Predictions of a model fitted to DFT for materials that may not exist.

We ran ML-r2SCAN on the Ti-Ni-Rh compound Ti2NiRh5 (space group Pbam) and found that its phonon-limited resistivity at 300 K is 16 μΩ cm.
When ScNiP (scandium nickel phosphide) (space group Pnma) is calculated with ML-PBEsol, the phonon-limited resistivity at 300 K is 55 μΩ cm.
When Ti5NbC5 (space group Cm) is calculated with ML-PBEsol, the phonon-limited resistivity at 300 K is 24 μΩ cm.
We ran ML-r2SCAN on SrAlZn (space group P-6m2) and found that its phonon-limited resistivity at 300 K is 26 μΩ cm.
When Er6Bi3S2 (space group P-3m1) is calculated with ML-r2SCAN, the phonon-limited resistivity at 300 K is 84 μΩ cm.
We ran ML-PBEsol on the La-Y-Mg compound La2YMg2 (space group R-3m) and found that its phonon-limited resistivity at 300 K is 96 μΩ cm.
When RuB3 (ruthenium boride) (space group P-3m1) is calculated with ML-r2SCAN, the phonon-limited resistivity at 300 K is 17 μΩ cm.
We ran ML-PBEsol on AlCoGe (aluminum cobalt germanide) (space group Cmc2_1) and found that its phonon-limited resistivity at 300 K is 34 μΩ cm.
When Sb2Ga3Si (space group R-3m) is calculated with ML-r2SCAN, the phonon-limited resistivity at 300 K is 29 μΩ cm.
When CaLaIrCu (space group I-4m2) is calculated with ML-r2SCAN, the phonon-limited resistivity at 300 K is 26 μΩ cm.
We ran ML-PBEsol+SOC on the Nb-Rh compound NbRh (space group P4/mmm) and found that its phonon-limited resistivity at 300 K is 12 μΩ cm.
We ran ML-PBEsol on the Ga-Pd compound GaPd7 (space group Fm-3m) and found that its phonon-limited resistivity at 300 K is 15 μΩ cm.
When the Zr-Ti-Nb-Bi compound Zr5Ti2Nb3Bi10 (space group P4/nmm) is calculated with ML-r2SCAN, the phonon-limited resistivity at 300 K is 41 μΩ cm.
We ran ML-PBEsol on the Zn-Pt-Cu compound Zn4PtCu (space group I422) and found that its phonon-limited resistivity at 300 K is 9 μΩ cm.
When TaC (space group Fm-3m) is calculated with ML-PBEsol+SOC, the phonon-limited resistivity at 300 K is 15 μΩ cm.
We ran ML-r2SCAN on Sr5Pd4S (space group Immm) and found that its phonon-limited resistivity at 300 K is 33 μΩ cm.